At the ML-r2SCAN level, Ni3Be on amorphous SiO2 (remark: a learned potential made the glass; this method failed a lab check) shows an effective metal work function of 4.4 eV. At the ML-r2SCAN level, a crystalline TaZr/HfSiO4 stack, with 7 O/nm² at the interface (remark: a learned potential made the glass; this method failed a lab check) shows an effective metal work function of 3.9 eV.